Estimated by a model fitted to DFT

We ran surrogate r2SCAN+rVV10 on a RbYS$_2$(10-14) [R-3m]/Cu$_2$HgSiTe$_4$(110) [I-42m] junction and found that its work of separation is 0.5 J/m².

When a Bi$_2$Ru$_2$O$_7$(100) [Fd-3m]/B$_6$O(01-12) [R-3m] junction is calculated with surrogate r2SCAN+rVV10 (remark: this method failed a lab check: work of separation), the work of separation is 3.6 J/m².

We ran surrogate r2SCAN+rVV10 on F-43m BAs(110) on Pn-3m Ag2O(100) and found that its work of separation is 2.3 J/m².

We ran surrogate r2SCAN+rVV10 on a TmAu(100) [Pm-3m]/Sr$_2$NI(0001) [R-3m] junction (remark: this method failed a lab check: work of separation) and found that its work of separation is 0.7 J/m².

When a Ta$_2$Si(101) [I4/mcm]/Ti$_3$AlC(100) [Pm-3m] junction is calculated with surrogate r2SCAN+rVV10, the work of separation is 4.1 J/m².

When a Zr$_2$Si(211) [I4/mcm]/PbS(111) [Fm-3m] junction is calculated with surrogate r2SCAN+rVV10 (remark: this method failed a lab check: work of separation), the work of separation is 1.9 J/m².

When a MoSi$_2$(001) [I4/mmm]/MoS$_2$(0001) [P6$_3$/mmc] junction is calculated with surrogate r2SCAN+rVV10 (remark: this method failed a lab check: work of separation), the work of separation is 0.5 J/m².

When a LaRh(001) [Cmcm]/LaCuOSe(102) [P4/nmm] junction is calculated with surrogate r2SCAN+rVV10 (remark: this method failed a lab check: work of separation), the work of separation is 1.5 J/m².

We ran surrogate r2SCAN+rVV10 on Pm-3m CoAl(100) on Im-3m Cr(100) and found that its work of separation is 5.2 J/m².

When a Cs(110) [Im-3m]/PdHg(101) [P4/mmm] junction is calculated with surrogate r2SCAN+rVV10, the work of separation is 1 J/m².

When an YGe(001) [Cmcm]/ZnO(11-20) [P6$_3$mc] junction is calculated with surrogate r2SCAN+rVV10 (remark: this method failed a lab check: work of separation), the work of separation is 1.9 J/m².

We ran surrogate r2SCAN+rVV10 on a TaMoN(001) [P4/nmm]/ZnS(110) [F-43m] junction (remark: this method failed a lab check: work of separation) and found that its work of separation is 0.7 J/m².

We ran surrogate r2SCAN+rVV10 on Rh(001) on top of HfSiO$_4$(101) (zircon structure) (remark: this method failed a lab check: a work of adhesion's change between two substrates) and found that its work of separation is 1.8 J/m².

When a Fe(111) [Im-3m]/CsICl$_2$(10-11) [R-3m] junction is calculated with surrogate r2SCAN+rVV10 (remark: this method failed a lab check: work of separation), the work of separation is 1.7 J/m².

When a CsPbCl$_3$(100) [Pm-3m]/MgO$_2$H$_2$(0001) [P-3m1] junction is calculated with surrogate r2SCAN+rVV10, the work of separation is 0.3 J/m².

When Fm-3m TaN(100) on P42/mnm TiO2(110) is calculated with surrogate r2SCAN+rVV10 (remark: this method failed a lab check: work of separation), the work of separation is 1.9 J/m².

When a NaYS$_2$(0001) [R-3m]/SrZn$_2$P$_2$(0001) [P-3m1] junction is calculated with surrogate r2SCAN+rVV10, the work of separation is 0.8 J/m².

When a SrO(100) [Fm-3m]/LiI(110) [Fm-3m] junction is calculated with surrogate r2SCAN+rVV10, the work of separation is 0.4 J/m².

We ran surrogate r2SCAN+rVV10 on P42/mnm FeF2(001) on Fm-3m Na2O(111) and found that its work of separation is 1.4 J/m².

When an AlB$_2$(0001) [P6/mmm]/BN(110) [F-43m] junction is calculated with surrogate r2SCAN+rVV10 (remark: this method failed a lab check: work of separation), the work of separation is 1.5 J/m².

When a Sn$_2$S$_3$(001) [Pnma]/SnSe(100) [Pnma] junction is calculated with surrogate r2SCAN+rVV10, the work of separation is 0.3 J/m².

When a TlF(100) [Pbcm]/ZnO(11-20) [P6$_3$mc] junction is calculated with surrogate r2SCAN+rVV10, the work of separation is 0.6 J/m².

When a Pd(110) [Fm-3m]/Rb$_2$Te(110) [Fm-3m] junction is calculated with surrogate r2SCAN+rVV10 (remark: this method failed a lab check: work of separation), the work of separation is 1.2 J/m².

When a V$_3$B$_2$(100) [P4/mbm]/PbClF(001) [P4/nmm] junction is calculated with surrogate r2SCAN+rVV10 (remark: this method failed a lab check: work of separation), the work of separation is 1.6 J/m².